Estimates for ideal, clean interfaces

ML-r²SCAN+rVV10 run on Pnma GdScO3(001) on P-4m2 AlInAs2(100) [zincblende (110)] finished: work of separation = 2 J/m²
ML-r²SCAN+rVV10 run on Pm-3m NiAl(110) on P4/mmm MnIr(110) finished: work of separation = 4.1 J/m²
ML-r²SCAN+rVV10 run on Ti₂C (111) (Fd-3m)/Bi (0001) (R-3m) junction finished: work of separation = 1.8 J/m²
ML-r²SCAN+rVV10 run on Tl (0001) (P6₃/mmc)/YCo₅ (10-10) (P6/mmm) junction finished: work of separation = 2.4 J/m²